Estimates, from a fitted model

# ML-estimated dielectric constant; ML-estimated heat of formation [eV/atom]; ML-estimated bulk modulus [gigapascals]
BNb3O12Sr3: 31.0 -3.13 125
CsNbO9Se2: 13.3 -1.56 23.4
LiO4PrZr: 25.2 -3.47 117
Sr2YbNb0.6V0.4Gd0.018O6.036: 25.6 -3.41 132
SrTmCoO4: 15.4 -2.84 141
Zr1.88Hf0.12Te4Br2O11 (P-1): 18.1 -1.89 34.0
SrMo3O10: 11.5 -2.23 48.5
Fe2Li2O12S3: 7.1 -1.80 54
BiO6TaTi: 106 -2.64 127
orthorhombic Cs2FeNa3O4 (#72): 11.3 -1.62 47.3
I2K: 6.9 -1.08 9.9
tetragonal NaNbNdO5Rb (#129): 15.9 -2.92 75
La4LiO8Sc: 29.3 -3.61 120
MgP2O6: 5.6 -2.73 76
Cs2PdF4: 5.2 -2.43 21.6
SrDy2GeO6: 14.4 -3.29 142